Surrogate-model predictions

We ran ML-r2SCAN+rVV10 on La-terminated La2SiO5(010) with an Au(111) overlayer (remark: this method failed a lab check: a work of adhesion's change between two substrates) and found that its interface separation energy is 0.88 J/m^2.
When Nb-terminated Nb2AlC(0001) with a Li(110) overlayer is calculated with ML-r2SCAN+rVV10 (remark: this method has passed no lab check, and failed one on pairs that react), the interface separation energy is 2.4 J/m^2.
When NaNO3(10-11) deposited on cubic C(110) is calculated with ML-r2SCAN+rVV10, the work of separation per unit area is 0.36 J/m^2.
We ran ML-r2SCAN+rVV10 on CuInS2(110) deposited on SiGe(110) and found that its work of separation per unit area is 2 J/m^2.
We ran ML-r2SCAN+rVV10 on Fm-3m Cu(111) on Pm-3m Sc3InN(110) and found that its work of separation per unit area is 2.27 J/m^2.
When Ni3Sn4(100) deposited on RbYS2(0001) is calculated with ML-r2SCAN+rVV10 (remark: this method failed a lab check: work of separation), the work of separation per unit area is 0.3 J/m^2.
We ran ML-r2SCAN+rVV10 on Rb2P3(111) deposited on cubic CsPbBr3(100) and found that its work of separation per unit area is 0.55 J/m^2.
When P42/mnm TiO2(100) on R-3m NaHF2(01-12) is calculated with ML-r2SCAN+rVV10, the work of separation per unit area is 0.5 J/m^2.